Surrogate-model predictions

I-42d ZnSiAs2(110) deposited on Fm-3m CeO2(110) by estimated r2SCAN+rVV10 => work of separation (WoS) 1.65 J m-2